Machine-learning estimates, not calculations

ML-predicted r2SCAN+rVV10 run on film of Ta₂Ni(110) on TiSb₂(110) finished: work of separation W_sep = 3.43 J/m^2
ML-predicted r2SCAN+rVV10 run on film of RuSi(100) on Al₄C₃(0001) finished: work of separation W_sep = 1.66 J/m^2
ML-predicted r2SCAN+rVV10 run on R-3m LaCuO2(01-12) on Cmcm CsCuO(110) finished: work of separation W_sep = 0.61 J/m^2
ML-predicted r2SCAN+rVV10 run on film of Ta₃Al₂C(100) on Y₂Ge₂O₇(001) (remark: this method failed a lab check: work of separation) finished: work of separation W_sep = 2.37 J/m^2